Approximate values from a learned model for known or invented materials (not simulated directly).

Q: What does ML-HSE06 + spin-orbit coupling give for the InAs0.25P0.75–MgS0.3125Se0.6875 heterointerface, strained to InAs (110) (remark: this method failed a lab check)?
A: The VBO (InAs0.25P0.75 relative to MgS0.3125Se0.6875) is 1.53 eV.

Q: What does ML-DFT (r2SCAN) give for the (203) surface of orthorhombic N3Ti2Zn (space group Pnma)?
A: The work function is 3.27 eV.

Task: estimate the ML-DFT (r2SCAN) result for hexagonal CsS6Ta2W (space group P6_3/mcm).
Answer: elastic shear modulus 23.3 GPa

Task: estimate the ML-r2SCAN+rVV10 with HSE06 band edges result for the BeSe(110)/AlSb(110) interface.
Answer: VBO (BeSe relative to AlSb) -1.45 eV

Task: estimate the ML-r2SCAN+rVV10 result for the (10-10) surface of SbN (space group P63mc).
Answer: specific surface energy 0.31 J m⁻²

Q: What does ML-r2SCAN+rVV10 with HSE06 band edges give for AlInN2(100) [wurtzite (11-20)] with an Au(111) overlayer (remark: this method failed a lab check)?
A: The n-type barrier height is 1.01 eV.

Task: estimate the ML-r2SCAN+rVV10 with HSE06 band edges result for the ZrSe3(001)/ZnTe(110) interface.
Answer: VBO (ZrSe3 relative to ZnTe) -0.49 eV

Q: What does ML-hybrid DFT (HSE06) give for the (11-20) surface of rhombohedral CoO6Sm4 (space group R-3c) (from the bulk band edges) (remark: 4f levels left out)?
A: The IP is 3.49 eV.

Q: What does ML-r2SCAN+rVV10 give for two-layer ThIrTe4 (remark: this method failed a lab check)?
A: The work of separation is 0.372 J m⁻².

Task: estimate the ML-DFT (r2SCAN) result for an isolated Bi solute atom in platinum.
Answer: enthalpy of dissolution of the solute from its elemental form 0.38 eV

Q: What does ML-DFT (r2SCAN) give for trigonal Be3Cd21Zr16 (space group P-31m)?
A: The predicted band gap is 0.00 eV.

Task: estimate the ML-DFT (r2SCAN) result for orthorhombic Co5Cu2Ge5Ni3Pb2Si3 (space group Pmm2).
Answer: elastic shear modulus 59 GPa

Q: What does ML-r2SCAN+rVV10 give for rhombohedral LiN2Ta (space group R-3m)?
A: The ΔEf is -1.30 eV per atom.

Task: estimate the ML-DFT (r2SCAN) result for rhombohedral O7Sn3Zn (space group R-3).
Answer: bulk modulus 139 GPa

Q: What does ML-DFT (r2SCAN) give for rhombohedral AlC2NSi2 (space group R3m)?
A: The conduction-band effective mass is 0.38 m_0.

Q: What does ML-DFT (r2SCAN) give for an isolated Ga solute atom in nickel?
A: The enthalpy of dissolution of the solute from its elemental form is -0.98 eV.

Task: estimate the ML-DFT (r2SCAN) result for amorphous SiO2/HfO2 with an oxide layer of 75% Ac and 25% Lu (remark: a learned potential made the glass; this method failed a lab check; the HfO2 is largely crystalline).
Answer: ΔVth -0.511 V

Q: What does ML-hybrid DFT (HSE06) give for the nitrogen self-interstitial (N_i) in tetragonal GeMg3N4Sr (space group I4_1/a) (remark: further charges may be stable)?
A: The transition level ε(+/0) measured from the VBM is 1.41 eV.

Q: What does ML-DFT (r2SCAN) give for Sr2LaTaO6 (space group P21)?
A: The ΔEf is -3.40 eV per atom.

Q: What does ML-r2SCAN with HSE06 band edges give for a sulfur vacancy (V_S) in monoclinic AsBaNa2S6 (space group P2_1/c) (at the allowed chemical potentials that minimize its formation energy) (remark: further charges may be stable)?
A: The midgap formation energy is 0.37 eV.

Q: What does ML-DFT (r2SCAN) give for the (110) surface of TiZrSb (space group P4/nmm)?
A: The specific surface energy is 1.40 J m⁻².

Task: estimate the ML-r2SCAN+rVV10 result for Ti0.66Al0.34O1.83 glass (remark: a learned potential made the glass).
Answer: ΔEf -3.27 eV per atom

Task: estimate the ML-r2SCAN+U+rVV10 result for rhombohedral AlNaO8V3 (space group R-3m).
Answer: bulk modulus 88 GPa

Q: What does ML-r2SCANh give for cubic B2Ni2O5 (space group I23) (remark: without LO-TO splitting)?
A: The highest phonon wavenumber at q = 0 (without LO–TO splitting) is 1395 1/cm.

Task: estimate the ML-r2SCAN+U and HSE06 result for rhombohedral F6GeHg (space group R-3).
Answer: static relative permittivity 6.9

Task: estimate the ML-DFT (r2SCAN) result for the (101) surface of monoclinic Cr4S5Se (space group C2).
Answer: specific surface energy 0.73 J m⁻²

Task: estimate the ML-HSE06 + spin-orbit coupling result for the AlSb–In0.0625Al0.9375As heterointerface, strained to GaAs0.9375Sb0.0625 (001) (remark: this method failed a lab check).
Answer: CBO (In0.0625Al0.9375As relative to AlSb) 0.16 eV

Q: What does ML-DFT (r2SCAN) give for trigonal As2AuCr (space group P-3m1)?
A: The predicted band gap is 0.00 eV.

Q: What does ML-DFT (r2SCAN) give for triclinic EuGdO8V2 (space group P-1)?
A: The predicted band gap is 0.52 eV.

Q: What does ML-DFT (r2SCAN) give for the ZrO2–crystalline WCoC2 interface, interfacial oxygen 7 nm⁻² (remark: a learned potential made the glass; this method failed a lab check)?
A: The effective work function is 4.41 eV.

Task: estimate the ML-DFT (r2SCAN) result for tetragonal Br5ClCs2Tc (space group I4mm).
Answer: ε∞ (r2SCAN) 3.64

Task: estimate the ML-r2SCAN with hybrid band edges result for the B0.8Ta0.2O1.7–SiGe interface (remark: a learned potential made the glass; this method failed a lab check).
Answer: CBO (B0.8Ta0.2O1.7 relative to SiGe) 2.03 eV